Estimates for ideal, clean interfaces

Compound & Method & Remark & Work of separation [J m⁻²] \\
\hline
Pm-3n Mo3Si(110) on Imma BaPbO3(001) & estimated r2SCAN+rVV10 & this method failed a lab check: work of separation & 4.31 \\
cubic Ca(110) on top of tetragonal Zr$_5$Te$_4$(110) & estimated r2SCAN+rVV10 & - & 1.08 \\